Source of all values: a machine-learned model estimating the named method's output, not calculations or measurements. Some random noise has been added.

Based on ML-estimated HSE06, the incremental binding energy (separate cluster and interstitial minus the combined complex, all neutral) for the Si2V complex in diamond-cubic Ge (Fd-3m, No. 227) with the Ag_i defect attached is estimated at 3.8 eV.
For the work of adhesion (energy per area to part the interface into relaxed surfaces, leaving the impurity where the energy is lower) for W (110)/Ta-terminated TaN (0001) (tungsten carbide structure) with 6.2 fluorine atoms per square nanometre between film and substrate (remark: not checked against measurements), the ML-estimated r2SCAN value is about 2.0 J/m^2.
In ML-estimated HSE06, the neutral-pair binding energy associated with the first-neighbour pair formed by the Sb_S substitutional defect and the nickel adatom in single-layer WS2 is about 1.7 eV.
ML-estimated HSE06 pairing energy for neutral pair from neutral constituents (> 0 is attractive) for a complex of a Cl-on-C substitution and Pd at an interstitial site in 4H-silicon carbide (P63mc): 2.1 eV.
The short answer is that the ML-estimated r2SCAN work of adhesion (energy per area to part the interface into relaxed surfaces, leaving the impurity where the energy is lower) for Rh (111) deposited over hydrogen at 11.0 atoms per nm² on TiO2 (101) (rutile structure) (remark: not checked against measurements) is about 0.2 J/m^2.
ML-estimated HSE06 | Br on Te's site next to interstitial S in zinc-blende CdTe (F-43m) | binding energy (positive if they attract) (between neutral defects) | 1.6 eV
For an interface holding sulfur at 11.1 atoms per nm² between Ir (111) and V-terminated VB2 (0001) (aluminium diboride type) (remark: this method has passed no lab check, and failed one on pairs that react), ML-estimated r2SCAN+rVV10 gives the separation energy per unit area (after relaxation, impurity kept on the side that minimizes the energy) as 1.4 J/m^2.
The ML-estimated r2SCAN interface segregation energy for bismuth on a host lattice site where La meets Si (110) (remark: an idealized interface) is about -1.6 eV.
For the work of separation for Sb (0001) deposited over 13.3 atoms of sulfur per square nanometre on Sr2TiO4 (001) (K2NiF4 type) (remark: not checked against measurements), the ML-estimated r2SCAN value is 0.0 J/m^2.
Checked the ML-estimated r2SCAN+rVV10 relaxed separation energy per unit area for the Tl (0001)/Mo2C (110) (ζ-Fe2N type) boundary decorated with boron at an areal density of 9.2 nm^-2 (remark: this method has passed no lab check, and failed one on pairs that react) and got 1.5 J/m^2.
Using ML-estimated HSE06, we find that the binding energy (neutral defects, energy released on pairing) for the Ga_{Ge}-F_{i} complex in diamond-cubic germanium is 0.8 eV.
Going by ML-estimated HSE06, the binding energy of the complex (neutral pair from neutral constituents, energy released on pairing) for the nitrogen-nitrogen pair (N_O–N_i) in hafnium oxide HfO2 (Pca21) should be 2.5 eV.
In ML-estimated r2SCAN, the segregation energy (dopant energy at the best interface site minus that inside the semiconductor) associated with one antimony atom in place of a host Si atom at the interface of Sc2Pt (relaxed from COD 2106085) on Si (110) (remark: an idealized interface) is about -1.08 eV.
If you need the relaxed work of adhesion for Cu (001) bonded to V-terminated V2AlC (0001) (211 MAX type) with fluorine at a coverage of 0.62 ML in between (remark: this method has passed no lab check, and failed one on pairs that react), ML-estimated r2SCAN+rVV10 gives 0.7 J/m^2.
With ML-estimated r2SCAN, the dopant segregation energy (positive if the dopant prefers the semiconductor interior to every interface site) for a substitutional antimony atom at the interface of Si (111) with an overlayer of YGa6 (remark: an idealized interface) is -1.2 eV.
